Neural-network predictions (not simulated directly)

- orthorhombic CsLi2NbTe4 [No. 33]: ML-r²SCAN+rVV10 hole effective mass mh* 1.09 m_0
- tetragonal As5Ta4 [No. 87]: ML-DFT-r2SCAN electrical resistivity at 300 K 60 μΩ-cm
- orthorhombic CdMgO2 [No. 26]: ML-r²SCAN+rVV10 estimated E_gap 1.68 eV
- amorphous In63Zn19W18 oxide: ML-r²SCAN+rVV10 (remark: a learned potential made the glass) modulus of elasticity in tension 91 GPa
- tetragonal MgTe2Zn [No. 122], neutral tellurium monovacancy, under tellurium-rich conditions: ML-DFT-r2SCAN formation enthalpy 3.65 eV
- In0.3125Al0.125Ga0.5625P0.6875Sb0.3125/Hg0.3125Zn0.6875Se on ZnSe0.9375Te0.0625(001): ML-HSE06 + SOC (remark: this method failed a lab check) conduction band discontinuity ΔEc (positive if higher in Hg0.3125Zn0.6875Se) -0.80 eV
- rhombohedral Ca4S3Te [No. 160]: ML-r²SCAN+rVV10 effective mass of electrons 0.67 m_0
- Rh(001) on Li2O(110) (antifluorite structure): ML-r²SCAN+rVV10 (remark: this method failed a lab check) W_sep 1.56 J/m²
- orthorhombic Ho2O12Sr3Tm4 [No. 70]: ML-DFT-r2SCAN hole effective mass mh* 2.55 m_0
- triclinic As2PtSi3 [No. 1], tin substitutional on arsenic: ML-r²SCAN with HSE06 band edges (remark: further charges may be stable) trap level Et − Ev (+/0) 0.01 eV
- Al0.625Ga0.375As/AlP0.8125Sb0.1875 heterostructure (substrate: InP(001)): ML-HSE06 + SOC (remark: this method failed a lab check) valence band discontinuity ΔEv (positive if higher in Al0.625Ga0.375As) 0.09 eV
- HfO2 covered by RhTi, with 2 O/nm² at the interface: ML-DFT-r2SCAN (remark: a learned potential made the glass; this method failed a lab check) effective work function (EWF) 3.99 eV
- trigonal Ca2Se5Y2 [No. 164]: ML-r²SCAN+rVV10 E_form -2.23 eV per atom
- triclinic F6NbSi [No. 2], (110) surface plane, from the bulk band edges: ML-DFT-HSE06 valence band maximum below the vacuum level 6.09 eV
- Ba0.5Sr0.5Hf0.5Sn0.5O3/YInO3 heterostructure (substrate: SrTiO3(001)): an ML model of a dielectric-dependent hybrid + SOC (remark: this method failed a lab check) conduction band discontinuity ΔEc (positive if higher in YInO3) -1.23 eV
- film of Rh on 6H-SiC(0001): ML-DFT-r2SCAN interfacial energy -0.53 J/m²